Machine-learning estimates, not calculations

m-hafnium oxide, W replacing Hf complexed with interstitial Fe (W_Hf–Fe_i) / estimated DFT-HSE06 / pairing energy (> 0 is attractive) for Fermi level at the host's own trapped hole's level: -1.81 eV
monoclinic HfZrO4 (HZO) [Pc], Al replacing Zr complexed with Na replacing Zr (AlZr–NaZr), an ordered alloy / surrogate DFT-HSE06 (remark: shallow levels aren't counted) / (-/2-) defect level above the top of the valence band: 1.35 eV
monoclinic zirconia, Cl replacing O complexed with interstitial Cr (Cl_O–Cr_i) / ML-predicted DFT-HSE06 / pairing energy (> 0 is attractive) for Fermi level at the conduction band minimum: 0.61 eV
monoclinic InGaZnO4 (IGZO) [P2/m], Ge replacing Ga complexed with W replacing In (GeGa–WIn), an ordered alloy / ML-predicted DFT-HSE06 / pairing energy (> 0 is attractive) for neutral pair from neutral constituents: -0.34 eV
zinc-blende indium phosphide [F-43m], Li replacing In complexed with an In vacancy (LiIn–VIn) / ML-estimated DFT-HSE06 / pairing energy (> 0 is attractive) for Li_In′ + V_In× -> (Li_In–V_In)′: 0.9 eV
tetragonal strontium titanate [I4/mcm], W replacing Ti complexed with interstitial Ni (W_Ti–Ni_i) / estimated DFT-HSE06 / pairing energy (> 0 is attractive) for W_Ti• + Ni_i• -> (W_Ti–Ni_i)••: 0.06 eV
bixbyite yttrium oxide, P interstitial migration, singly positive / ML-DFT-r2SCAN / migration barrier: 1.58 eV
diamond cubic silicon [Fd-3m], interstitial Cu complexed with interstitial Cu (Cu_i–Cu_i) / surrogate DFT-HSE06 (remark: shallow levels aren't counted) / (+/0) defect level above the top of the valence band: 0.67 eV
2H-molybdenum disulfide [P63/mmc], Cu replacing Mo complexed with N replacing S (CuMo–NS) / ML-DFT-HSE06 (remark: shallow levels aren't counted) / (0/-) defect level above the top of the valence band: 0.34 eV
α-Al2O3 [R-3c], In on Al's site next to Sr on Al's site / ML-estimated DFT-HSE06 / pairing energy (> 0 is attractive) for In_Al× + Sr_Al•• -> (In_Al–Sr_Al)••: 0.15 eV
3C-silicon carbide, Ba–vacancy pair moving on the C sublattice, doubly positive / estimated DFT-r2SCAN / migration barrier: 5.74 eV
alpha-quartz silica [P3221], Mg replacing Si complexed with interstitial Cu (Mg_Si–Cu_i) / surrogate DFT-HSE06 / pairing energy (> 0 is attractive) for Mg_Si′ + Cu_i• -> (Mg_Si–Cu_i)×: 2.7 eV
2H-aluminum nitride, Mn replacing Al complexed with Mo replacing Al (MnAl–MoAl) / surrogate DFT-HSE06 / pairing energy (> 0 is attractive) for Mn_Al′ + Mo_Al• -> (Mn_Al–Mo_Al)×: 0.82 eV
zinc-blende gallium antimonide, Sn interstitial migration, doubly positive / ML-DFT-r2SCAN / migration barrier: 1.18 eV
bixbyite In2O3 [Ia-3], I on O's site next to La on In's site / ML-predicted DFT-HSE06 (remark: shallow levels aren't counted) / (4+/3+) defect level above the top of the valence band: 0.18 eV
CuAu-I ordered InGaAs2 [P-4m2], vacancy of As next to a vacancy of As, an ordered alloy / ML-estimated DFT-HSE06 / pairing energy (> 0 is attractive) for Fermi level at the valence band maximum: 0.02 eV
MgO [Fm-3m], B on Mg's site next to La on Mg's site / ML-DFT-HSE06 (remark: shallow levels aren't counted) / (-/3-) defect level below the bottom of the conduction band: 0.14 eV
zinc-blende gallium arsenide, Ca replacing Ga complexed with an As vacancy (CaGa–VAs) / ML-DFT-HSE06 (remark: shallow levels aren't counted) / (0/2-) defect level below the bottom of the conduction band: 0.28 eV
rhombohedral lanthanum aluminate [R-3c], C replacing Al complexed with interstitial F (C_Al–F_i) / ML-DFT-HSE06 (remark: shallow levels aren't counted) / (+/0) defect level above the top of the valence band: 0.94 eV
diamond (carbon), interstitial Na complexed with interstitial Ni (Na_i–Ni_i) / estimated DFT-HSE06 / pairing energy (> 0 is attractive) for Fermi level in the middle of the gap: 0.38 eV
zinc-blende ZnS, In replacing Zn complexed with Nb replacing Zn (InZn–NbZn) / ML-estimated DFT-HSE06 (remark: shallow levels aren't counted) / (+/0) defect level below the bottom of the conduction band: 0.75 eV
orthorhombic Si2N2O (disilicon dinitride oxide) [Cmc21], In replacing Si complexed with an O antisite on the N site (InSi–ON) / ML-predicted DFT-HSE06 (remark: shallow levels aren't counted) / (+/0) defect level above the top of the valence band: 0.12 eV
hexagonal gallium nitride, interstitial Ni complexed with interstitial vanadium / ML-predicted DFT-HSE06 / pairing energy (> 0 is attractive) for Ni_i• + vanadium_i••• -> (Ni_i–vanadium_i)••••: -1.3 eV
diamond-cubic germanium, As substitutional complexed with a Te substitutional (AsGe–TeGe) / ML-predicted DFT-HSE06 / pairing energy (> 0 is attractive) for As_Ge• + Te_Ge•• + e⁻ -> (As_Ge–Te_Ge)••: -0.25 eV
rutile SnO2 [P42/mnm], Ti on Sn's site next to interstitial O / ML-estimated DFT-HSE06 / pairing energy (> 0 is attractive) for Ti_Sn× + O_i•• -> (Ti_Sn–O_i)••: 0.92 eV
2H-tungsten diselenide, Be replacing W complexed with La replacing W (BeW–LaW) / estimated DFT-HSE06 / pairing energy (> 0 is attractive) for Be_W× + La_W• -> (Be_W–La_W)•: 1.97 eV
zinc-blende SiGe [F-43m], Sb on Ge's site next to interstitial K, an ordered alloy / ML-estimated DFT-HSE06 / pairing energy (> 0 is attractive) for neutral pair from neutral constituents: 0.05 eV
monoclinic gallium oxide, C replacing O complexed with P replacing O (CO–PO) / ML-predicted DFT-HSE06 / pairing energy (> 0 is attractive) for C_O•••• + P_O• -> (C_O–P_O)•••••: -0.15 eV
hexagonal boron nitride, I–vacancy pair moving on the N sublattice, triply positive / estimated DFT-r2SCAN / migration barrier: 5.34 eV
β-Si3N4 [P63/m], As on Si's site next to Si on N's site / surrogate DFT-HSE06 (remark: shallow levels aren't counted) / (2+/0) defect level above the top of the valence band: 1.82 eV
2H-tungsten disulfide, Se replacing S complexed with a S vacancy (SeS–VS) / estimated DFT-HSE06 / pairing energy (> 0 is attractive) for neutral pair from neutral constituents: 0.02 eV
zinc-blende gallium phosphide, Zr–vacancy pair moving on the Ga sublattice, doubly negative / ML-estimated DFT-HSE06 / migration barrier: 2.18 eV